Ta2GaC(0001) [P63/mmc] deposited on HfO2(10-1) [P21/c] | ML-r2SCAN+rVV10 with HSE06 band edges (remark: this method failed a lab check) | p-type Schottky barrier: 4.3 eV